Learned estimates of DFT results for materials that may not exist:

When Sc5SbPd4 (Cm) is calculated with ML-r2SCAN, the phonon-limited resistivity at 300 K is 53 μΩ cm.
We ran ML-r2SCAN on TiPd5Hg2 (I4/mmm) and found that its phonon-limited resistivity at 300 K is 23.1 μΩ cm.
When Sc9Mo4Pd3C13 (C2/c) is calculated with ML-r2SCAN, the phonon-limited resistivity at 300 K is 131 μΩ cm.
We ran ML-r2SCAN on PdIn2Hg (I-4m2) and found that its phonon-limited resistivity at 300 K is 14.2 μΩ cm.
We ran ML-PBEsol on FeGaGe2 (R-3m) and found that its phonon-limited resistivity at 300 K is 49 μΩ cm.
When Be4AlCrCuF (P2) is calculated with ML-r2SCAN, the phonon-limited resistivity at 300 K is 48 μΩ cm.
We ran ML-PBEsol + SOC on Bi6Sb9Pd5 (Im-3) and found that its phonon-limited resistivity at 300 K is 64 μΩ cm.
When ordered Cs0.5Na0.5Re3SnAs (C2/m) is calculated with ML-PBEsol + SOC, the phonon-limited resistivity at 300 K is 91 μΩ cm.
When Hf2CTe (R3m) is calculated with ML-r2SCAN, the phonon-limited resistivity at 300 K is 23.9 μΩ cm.
We ran ML-PBEsol + SOC on CuSnP (R-3m) and found that its phonon-limited resistivity at 300 K is 21.9 μΩ cm.
We ran ML-PBEsol + SOC on La9Te6As4 (Fd-3m) and found that its phonon-limited resistivity at 300 K is 41.4 μΩ cm.
We ran ML-PBEsol on Lu4NbC5 (I4/m) and found that its phonon-limited resistivity at 300 K is 26.5 μΩ cm.
When Mg3WN3 (Cmcm) is calculated with ML-r2SCAN, the phonon-limited resistivity at 300 K is 48 μΩ cm.
We ran ML-r2SCAN on La3GaCo2Ni6 (C2) and found that its phonon-limited resistivity at 300 K is 101 μΩ cm.
When Y6C2PTe3 (C2/m) is calculated with ML-PBEsol, the phonon-limited resistivity at 300 K is 36.2 μΩ cm.
We ran ML-r2SCAN on MnRuBe4 (F222) and found that its phonon-limited resistivity at 300 K is 38.3 μΩ cm.
We ran ML-r2SCAN on LiSn (I4_1/amd) and found that its phonon-limited resistivity at 300 K is 22.9 μΩ cm.
We ran ML-PBEsol on Ca5Y5Ni2Au18 (P4/mbm) and found that its phonon-limited resistivity at 300 K is 27.9 μΩ cm.
We ran ML-r2SCAN on Zr2Hf2Ag (Immm) and found that its phonon-limited resistivity at 300 K is 54 μΩ cm.
We ran ML-r2SCAN on Zr2NbBeB5 (Amm2) and found that its phonon-limited resistivity at 300 K is 9.6 μΩ cm.
When Ca3Y7Al6Ni4Pd2 (P-62m) is calculated with ML-r2SCAN, the phonon-limited resistivity at 300 K is 77 μΩ cm.
We ran ML-PBEsol on Ti2Ga5 (P4/mbm) and found that its phonon-limited resistivity at 300 K is 28.2 μΩ cm.
When Y2Cu7Zn3 (P2/m) is calculated with ML-r2SCAN, the phonon-limited resistivity at 300 K is 15.6 μΩ cm.
When TiNi6Al (P4/mmm) is calculated with ML-r2SCAN, the phonon-limited resistivity at 300 K is 18.4 μΩ cm.
When ZrRu (Pm-3m) is calculated with ML-r2SCAN, the phonon-limited resistivity at 300 K is 4.9 μΩ cm.
We ran ML-PBEsol on CaB2Ge2 (I4/mmm) and found that its phonon-limited resistivity at 300 K is 21.3 μΩ cm.
When Ge2MgCu2 (P4/mbm) is calculated with ML-r2SCAN, the phonon-limited resistivity at 300 K is 17.8 μΩ cm.
We ran ML-PBEsol on Nb2N (P-31m) and found that its phonon-limited resistivity at 300 K is 29.0 μΩ cm.
We ran ML-r2SCAN on LaPdSn (Cmmm) and found that its phonon-limited resistivity at 300 K is 56 μΩ cm.
We ran ML-PBEsol + SOC on SrIrGe3 (I4mm) and found that its phonon-limited resistivity at 300 K is 28.6 μΩ cm.
When HfCo4Ga3 (P4/mmm) is calculated with ML-r2SCAN, the phonon-limited resistivity at 300 K is 12.5 μΩ cm.
We ran ML-PBEsol + SOC on MgSiN (P-3m1) and found that its phonon-limited resistivity at 300 K is 27.6 μΩ cm.